# Approximate values from a learned model for materials that may not exist (not simulated directly)

Calculations on H_i in Ra2SiO4 [P2_13, No. 198] with ML-HSE (remark: further charges may be stable) yield a trap level Et − Ev (0/+1) of 3.9 eV.
With ML-r2SCAN+rVV10, we obtain for Ba2TaSe4 [P21/m] a shear modulus of 12 GPa.
With ML-r²SCAN, we obtain for a (10-17)-oriented surface of Pt3Ru2 [R-3m, No. 166] a S adsorption energy (r2SCAN) of -2.3 eV.
Calculations on CoMn3ScAs2F [P-1, No. 2] with ML-r²SCAN yield an electron-phonon resistivity at 300 K of 125 μΩ cm.
Calculations on the interface of AlAs0.875P0.125 with gallium arsenide grown on In0.3125Al0.6875P(110) with ML-HSE06 + spin-orbit coupling (remark: this method failed a lab check) yield a conduction band step from the first layer to the second layer of 0.2 eV.
Calculations on Va_Mg in ordered MgTiAl0.4Ga0.6N3 [Cc, No. 9] (at the chemical potential limit most favorable to the defect) with ML-r2SCAN with HSE06 band edges (remark: further charges may be stable) yield a defect formation energy at mid-gap of 4.0 eV.
With ML-r²SCAN, we obtain for Ir4ZrCa3 [P4/mmm, No. 123] a formation enthalpy of -0.5 eV atom⁻¹.
Calculations on the (010) surface of La2Co3As3 [Immm] with ML-r²SCAN yield an E_surf of 1.0 J m⁻².
Calculations on Te2O2H3 [C2/c] with ML-r²SCAN yield an ωp of 2.9 eV.
Calculations on MgSc4S7 [I222, No. 23] (absolute temperature 300 K) with ML-r²SCAN yield an isotopically pure lattice thermal conductivity of 4 W m⁻¹ K⁻¹.
Calculations on Si35La6.2O18.2N40.6 glass with ML-r2SCAN with HSE06's shift (remark: a learned potential made the glass; this method failed a lab check) yield a predicted optical band gap Eg from the Tauc plot of 4.6 eV.
With ML-r2SCAN with HSE06 band edges, we obtain for Zn_F in CuSrSeF [P4/nmm, No. 129] (remark: further charges may be stable) an acceptor ionization energy (−1/0) of 1.4 eV.
Calculations on H vacancy in C15H13F [Cc] with ML-HSE (remark: further charges may be stable) yield an acceptor ionization energy (−1/0) of 3.5 eV.
With ML-r2SCAN with HSE06 band edges, we obtain for Be_B in ordered CuBSe0.5S1.5 [C2, No. 5] (remark: further charges may be stable) an acceptor ionization energy (−1/0) of 0.1 eV.
Calculations on a (001)-oriented surface of Ca2FZn2 [Immm, No. 71] with ML-RPBE yield a H adsorption energy (RPBE) of -0.1 eV.
Calculations on tungsten diselenide (0001) (P6_3/mmc) deposited on indium monoselenide (0001) (P6_3/mmc), lattice match 2 with ML-r2SCAN+rVV10 (remark: this method failed a lab check) yield a W_sep of 0.3 J m⁻².
With ML-r2SCAN with hybrid band edges, we obtain for La0.7Nb0.3O1.8 on InGaAs2 (remark: a learned potential made the glass; this method failed a lab check) an electron barrier height of 2.6 eV.
Calculations on a film of silver(110) (Fm-3m) on KLaO2(10-14) (R-3m) with ML-r2SCAN+rVV10 with HSE06 band edges (remark: this method failed a lab check) yield a φBn of 2.5 eV.
With ML-r2SCAN0, we obtain for Ra2SrB2O6 [C2/c, No. 15] (remark: without LO-TO splitting) a highest phonon wavenumber at q = 0 (without LO–TO splitting) of 1295 cm^-1.
Calculations on a (031)-oriented surface of Al3GaY3 [Imm2, No. 44] with ML-r²SCAN yield an E_surf of 1.2 J m⁻².
With ML-r²SCAN, we obtain for Pb2CoGa [Cmcm, No. 63] a predicted band gap Eg of 0.0 eV.
Calculations on Zr_Tb in TbSF [P4/nmm, No. 129] with ML-r2SCAN with HSE06 band edges (remark: further charges may be stable; 4f levels left out) yield a trap level Et − Ev (0/+1) of 2.0 eV.
Calculations on Se-Ge-Sb glass (26 at.% Ge and 14 at.% Sb, balance Se) with ML-r2SCAN+D3 (remark: a learned potential made the glass) yield a formation energy of -0.2 eV atom⁻¹.
Calculations on an amorphous SiO2–HfO2 dielectric stack whose Na–Sc–O interlayer contains 10.9×10¹⁴ cations per square centimetre (50% Na and 50% Sc) with ML-r²SCAN (remark: a learned potential made the glass; this method failed a lab check; the HfO2 is largely crystalline) yield a ΔVt of -0.97 V.